1. WSe2 (#194), point defect Au(Se): ML-r2SCAN+rVV10 with HSE06 band edges (remark: further charges may be stable) acceptor ionization energy (0/-1) 0.64 eV
2. amorphous Si57Sc43 oxynitride with 11% N: ML-r²SCAN (remark: a learned potential made the glass) energy of formation -3.00 eV atom⁻¹
3. BaY2MnHSbO2F2 (R3m): ML-HSE06 predicted energy band gap 1.33 eV
4. InPb3I2BrCl4 (Cmcm): ML-r2SCAN+rVV10 κ_L (avg., isotopically pure, 300 K, r2SCAN-BTE) 0.53 W/mK
5. Li2SnTe2S (Cmc21): ML-r2SCAN, without spin-orbit coupling, over all directions CBM effective mass 0.54 m₀
6. C6H12YN4SeS2 (#9): ML-HSE06 predicted energy band gap 3.66 eV
7. Cu2As in contact with diamond(100): ML-r2SCAN with HSE06 band edges (remark: this method failed a lab check) electron barrier height 4.45 eV
8. Bi2GeSe5 (#11), (10-1)-oriented surface: ML-r²SCAN surface energy σ 0.14 J/m2
9. Ru3Sc/Al2O3: ML-r²SCAN (remark: a learned potential made the glass; this method failed a lab check) effective workfunction Φ_eff 3.96 eV
10. amorphous Si49Al31Mg20 oxide: ML-HSE06 (remark: a learned potential made the glass) predicted E_g including tail states 5.50 eV
11. RbNaRuBr6 (C2): ML-r2SCAN+rVV10 CBM effective mass 14.3 m₀
12. WCu3Se5 (#147): ML-r2SCAN+rVV10 plasma frequency ω_p 1.65 eV
13. Be(0001)/Fe2P-structured Pd2Si(11−21) stack: ML-r2SCAN+rVV10 (remark: this method failed a lab check) work of separation (WoS) 2.93 J/m2
14. Ti11V6Cu2B6N7 (Pmmn), Ti and V on each other's sites, charge: 0: ML-r²SCAN total energy change on exchanging the positions of two nearby atoms -0.01 eV
15. amorphous La35Ba31Se20Hf14 oxide: ML-r2SCAN+rVV10 (remark: a learned potential made the glass) Young's modulus 55 GPa
16. cubic TaC(100) on cubic GeTe(100): ML-r2SCAN+rVV10 (remark: this method failed a lab check) work of interfacial separation 0.96 J/m2
17. Cu alloyed with P (T = 650 K): ML-r²SCAN Gibbs free energy of grain boundary segregation -0.85 eV
18. amorphous As21Si13S66: ML-HSE06 (remark: a learned potential made the glass) predicted band gap excluding tail states 3.12 eV
19. crystalline Ti3AlC4/HfO2: ML-r²SCAN (remark: a learned potential made the glass) unrelaxed W_sep 3.55 J/m2
20. La2Ga2Sb4Ir3 (#47), (012)-oriented surface: ML-r2SCAN+rVV10 work function Φ 4.05 eV
21. melt-quenched amorphous Si15.7B13.1Al6.3Zn2.2O62.7: ML-r2SCAN+rVV10 (remark: a learned potential made the glass) volumetric mass density 2.31 g/cm³
22. rhombohedral MgAl2Se4(0001)/tetragonal Sr2TiO4(001): ML-r2SCAN+rVV10 with HSE06 band edges hole barrier from MgAl2Se4 into Sr2TiO4 -0.29 eV
23. Co2Mg (#139), (001)-oriented surface: an ML model of the study of adsorption in HSE06 (starting from r2SCAN's structures) ΔE_ads(CO) at the HSE06 level -1.13 eV
24. Si0.25Ge0.75/Si0.46875Ge0.53125 heterojunction on a (001) Si substrate: ML-HSE06 with spin–orbit coupling (remark: this method failed a lab check) hole barrier from Si0.25Ge0.75 into Si0.46875Ge0.53125 0.23 eV